Learned estimates of DFT results.

BaIn2O4 in #227
functional: ML-r2SCAN shifted to the HSE06 gap
theoretical maximum power conversion efficiency of a 0.5 μm thick solar cell from direct absorption: 0.7 %

Ca3Ag6Sn5 in #71
functional: ML-r2SCAN
stiffness coefficient c13: 45 GPa